Estimated by a model fitted to DFT

## tetragonal STO in I4/mcm, boron–vacancy defect pair (B$_{\mathrm{Ti}}$–V$_{\mathrm{Sr}}$)
estimated HSE06 results
E$_{bind}$ (positive means attraction) for B$_{\mathrm{Ti}}$[1-] + V$_{\mathrm{Sr}}$[2-] -> (B$_{\mathrm{Ti}}$–V$_{\mathrm{Sr}}$)[3-]: 0.03 eV

## m-hafnia, tellurium–nitrogen defect pair (Te$_{\mathrm{O}}$–N$_{\mathrm{i}}$)
estimated HSE06 results
E$_{bind}$ (positive means attraction) for Te$_{\mathrm{O}}$[3+] + N$_{\mathrm{i}}$[2+] -> (Te$_{\mathrm{O}}$–N$_{\mathrm{i}}$)[5+]: 0.16 eV